crystal	space group	method	effective hole mass [m_0]
Sr2PbI6	#12	ML-r2SCAN+rVV10	1.43
YGa4N5	#29	ML-r2SCAN	2.01
CsMg6(BF4)F12	#12	ML-r2SCAN	20.7
CeFeSbO6	P-31c	ML-r2SCAN+U	3.5
Hf7TiSn8O24	C2/m	ML-r2SCAN	1.86
Al(MoO4)(OH)	#15	ML-r2SCAN	2.34
CaBi2TiO6	#146	ML-r2SCAN	5.4
Cu3InTiSe4	#11	ML-r2SCAN	1.18
HgZn2S3	#43	ML-r2SCAN+rVV10	0.90
MnTi(PO4)2	P-3m1	ML-r2SCAN	3.8
BiCdVO5	#87	ML-r2SCAN	2.31
Ba2Ti7O16	#148	ML-r2SCAN	3.19
FrNd(MoO4)2	#146	ML-r2SCAN	7.7
Ge4TeO3	#31	ML-r2SCAN+rVV10	0.46
Cs7Ho7Mg9GeSe25	#2	ML-r2SCAN+rVV10	1.95
Cd3TeSe2	Imm2	ML-r2SCAN	0.59